These calculated values have been blurred a little, so none is exact.

For Sc replacing Al, Ga or In at the interface of In0.5Al0.5As grown on (001) In0.5Ga0.5As (sheet concentration of 1.44×10¹⁴ atoms/cm²), the E(solute at interface) − E(solute in bulk In0.5Ga0.5As) expected from approximate r2SCAN meta-GGA is about -0.03 eV.
For substitutional aluminum adjacent to substitutional gold in diamond cubic Si (Fd-3m, cubic), the approximate HSE06 hybrid DFT E_bind for (Al_Si-Au_Si)^{+1} formed from Al_Si^{-1} + Au_Si^{+1} + h⁺ (isolated defects minus complex) is 1.19 eV.
Within the approximate r2SCAN meta-GGA approximation, the (+1/0) donor level above the valence band for S on O's site next to a vacancy of O in monoclinic HfO2 (P21/c) (remark: a level of S_O–v_O may be missing) takes the value about 3.7 eV.
With exchange and correlation described by approximate HSE06 hybrid DFT, the E_bind for (Ge_La-Si_La)^{+2} formed from Ge_La^{+1} + Si_La^{+1} (isolated defects minus complex) for germanium incorporated on the lanthanum sublattice adjacent to silicon incorporated on the lanthanum sublattice in hexagonal La2O3 (P-3m1, trigonal) is about -0.04 eV.
The entry for sulfur incorporated on the oxygen sublattice adjacent to an oxygen vacancy in baddeleyite-type HfO2 (remark: S_O–v_O(+8) is lower with its parts further apart; S_O–v_O(+8) has rearranged away from the named sites; S_O–v_O(+8) may not be converged; the host may rearrange around S_O–v_O(+8); a level of S_O–v_O may be missing) records the approximate r2SCAN meta-GGA metastable (+8/+7) transition level above the valence band as about 0.6 eV.
Question: For the PbI2/In2Se3-down vdW heterojunction (remark: this method failed a lab check: barrier for holes), what is the VBO (In2Se3-down relative to PbI2) in approximate r2SCAN+rVV10 with HSE06 band edges? Answer: 1.3 eV.
Modelling substitutional beryllium adjacent to substitutional magnesium in diamond (C) with approximate HSE06 hybrid DFT, one finds that the E_bind for neutral defects (isolated defects minus complex) is about 6.5 eV.
